Machine-learning estimates, not calculations

zinc-blende ZnTe, Sc substituting Zn and migrating via a Zn vacancy carrying total charge -1 by ML-estimated r2SCAN → long-range migration barrier 1.37 eV
C, Cl_C + V_C complex in charge state -1, diamond-cubic by ML-predicted HSE06 → migration enthalpy 7.22 eV
NiSi, interstitial F atom, orthorhombic by estimated r2SCAN → rate-limiting migration barrier 0.55 eV
silicon, Au(Si) diffusing via V(Si), q = +1 by estimated HSE06 → migration barrier 1.18 eV
LaAlO3 (R-3c), migration of interstitial Co, rhombohedral, charge +3 by surrogate r2SCAN → activation energy for migration 2.56 eV
ZrSiO4 (I41/amd), diffusing C interstitials [+2], zircon-type by ML-r2SCAN → hopping barrier for long-range diffusion 1.74 eV
WSe2 (P63/mmc), interstitially diffusing Pd, q = +1, bulk 2H by surrogate r2SCAN → migration barrier 0.82 eV
InP, Zr on interstitial sites carrying total charge +2, zinc-blende by ML-estimated r2SCAN → diffusion barrier 1.48 eV
rock-salt MgO, O-site Cl with an adjacent O vacancy with charge +3 by ML-predicted HSE06 → rate-limiting migration barrier 2.14 eV
GaSb (F-43m), B migration by the interstitial mechanism, zinc-blende, charge -1 by surrogate r2SCAN → activation energy for migration 0.7 eV
wurtzite ZnO, +4 state of interstitially diffusing Ti by ML-predicted HSE06 → long-range migration barrier 1.5 eV
GeO2, diffusing C interstitials in charge state -2, α-quartz by ML-estimated r2SCAN → migration barrier 1.79 eV
θ-Al2O3, +3 state of I_O bound to a nearest-neighbour O vacancy by surrogate HSE06 → kinetic barrier to long-range diffusion 2.76 eV
ZrO2 (P42/nmc), +1 state of Ag(i), tetragonal by estimated r2SCAN → energy barrier for diffusion (excluding formation) 1.63 eV
Cu2O (Pn-3m), migration of interstitial Hf, cuprite, charge +2 by ML-estimated r2SCAN → kinetic barrier to long-range diffusion 0.93 eV
bcc Mo, As_Mo + V_Mo complex by estimated r2SCAN → migration energy 1.54 eV
GaP (F-43m), W_i^+6, zinc-blende by ML-estimated r2SCAN → migration barrier 2.31 eV
rutile TiO2, interstitial Fe [+3] by surrogate HSE06 → hopping barrier for long-range diffusion 1.28 eV
WC-type TaN, Sn_Ta bound to a nearest-neighbour Ta vacancy by ML-estimated r2SCAN → rate-limiting migration barrier 3.6 eV
CaF2 (Fm-3m), Be migration by the interstitial mechanism, fluorite-type, charge +2 by estimated HSE06 → migration barrier 0.96 eV
ZrN (Fm-3m), vacancy-mediated phosphorus diffusion, rock-salt, on Zr's site, paired with a vacancy of Zr by ML-estimated r2SCAN → rate-limiting migration barrier 2.73 eV
rock-salt TiC, Au substituting C and migrating via a C vacancy by estimated r2SCAN → migration barrier 4.73 eV
ZnSe (F-43m), Mn_i [+1], zinc-blende by surrogate HSE06 → activation energy for migration 0.48 eV
β-Ga2O3, P on the O site paired with a O vacancy carrying total charge +1 by estimated HSE06 → diffusion barrier 2.52 eV